## RhZr2Pt2 [P4/mbm]
ML-DFT (r2SCAN) results
Im ε_inter at ħω = 0.75 eV: 53

## In2Sc2BiZn [I4mm]
ML-r²SCAN+rVV10 results
elastic stiffness constant C11: 111 GPa

## TiVP2 [Imm2]
ML-DFT (r2SCAN) results
θ_Debye: 629 K

## BaSm2O4 [Pnma]
ML-hybrid DFT (HSE06) results
remark: 4f moments left out
net magnetization: 0.000 μB/atom

## Ca3Sn2O7 [I4/mmm]
ML-DFT (r2SCAN) results
Δn: 0.012

## Hf3ScTa8N8 [Cmc21]
ML-DFT (r2SCAN) results
transverse acoustic velocity: 3.35 km s⁻¹

## La2MgH7N5 [Immm]
ML-r²SCAN + spin-orbit coupling results
conduction-band spin splitting Δ_c: 0.0 meV

## Y11Ni4Al9 [Cmmm]
ML-DFT (r2SCAN) results
σ_abs/V for a small spherical nanoparticle in water at λ = 400–700 nm: 15.0 μm²/μm³